Output of a DFT surrogate for materials that may not exist (not calculations).

Task: estimate the ML-r²SCAN result for the Rh host with C solute at T = 900 K.
Answer: Gibbs free energy of grain boundary segregation -0.72 eV

Task: estimate the ML-r²SCAN result for the Ti host with Ta solute at T = 600 K.
Answer: Gibbs free energy of grain boundary segregation -0.21 eV

Q: What does ML-r²SCAN give for the Al host with W solute at T = 500 K?
A: The Gibbs free energy of grain boundary segregation is -0.36 eV.

Task: estimate the ML-r²SCAN result for the Co host with Nb solute at T = 600 K.
Answer: Gibbs free energy of grain boundary segregation -0.55 eV

Q: What does ML-r²SCAN give for the Ni host with Cd solute at T = 450 K?
A: The Gibbs free energy of grain boundary segregation is -0.74 eV.

Q: What does ML-r²SCAN give for In in Ru at 600 K?
A: The Gibbs free energy of grain boundary segregation is -0.74 eV.

Q: What does ML-r²SCAN give for the Cu host with Br solute at T = 800 K?
A: The Gibbs free energy of grain boundary segregation is -1.10 eV.

Task: estimate the ML-r²SCAN result for the Pd host with In solute at T = 750 K.
Answer: Gibbs free energy of grain boundary segregation -0.09 eV

Q: What does ML-r²SCAN give for the W host with B solute at T = 900 K?
A: The Gibbs free energy of grain boundary segregation is -3.38 eV.

Q: What does ML-r²SCAN give for the Ta host with H solute at T = 600 K?
A: The Gibbs free energy of grain boundary segregation is -0.61 eV.

Task: estimate the ML-r²SCAN result for the Pt host with I solute at T = 800 K.
Answer: Gibbs free energy of grain boundary segregation -0.98 eV

Task: estimate the ML-r²SCAN result for the Ag host with Na solute at T = 600 K.
Answer: Gibbs free energy of grain boundary segregation -0.25 eV

Q: What does ML-r²SCAN give for the Pd host with N solute at T = 500 K?
A: The Gibbs free energy of grain boundary segregation is -0.39 eV.

Q: What does ML-r²SCAN give for the W host with Zn solute at T = 900 K?
A: The Gibbs free energy of grain boundary segregation is -0.89 eV.

Task: estimate the ML-r²SCAN result for K in Pd at 550 K.
Answer: Gibbs free energy of grain boundary segregation -0.98 eV

Q: What does ML-r²SCAN give for the Pd host with F solute at T = 550 K?
A: The Gibbs free energy of grain boundary segregation is -0.72 eV.

Q: What does ML-r²SCAN give for the Al host with S solute at T = 850 K?
A: The Gibbs free energy of grain boundary segregation is -1.02 eV.

Task: estimate the ML-r²SCAN result for the Ni host with Rh solute at T = 500 K.
Answer: Gibbs free energy of grain boundary segregation -0.26 eV

Q: What does ML-r²SCAN give for Cr in Ru at 900 K?
A: The Gibbs free energy of grain boundary segregation is -0.18 eV.

Task: estimate the ML-r²SCAN result for Ta in Al at 500 K.
Answer: Gibbs free energy of grain boundary segregation -0.32 eV

Task: estimate the ML-r²SCAN result for La in W at 900 K.
Answer: Gibbs free energy of grain boundary segregation -2.68 eV

Q: What does ML-r²SCAN give for Co in Pt at 500 K?
A: The Gibbs free energy of grain boundary segregation is 0.04 eV.

Task: estimate the ML-r²SCAN result for the Au host with B solute at T = 450 K.
Answer: Gibbs free energy of grain boundary segregation -0.28 eV

Q: What does ML-r²SCAN give for the Al host with Ta solute at T = 700 K?
A: The Gibbs free energy of grain boundary segregation is -0.31 eV.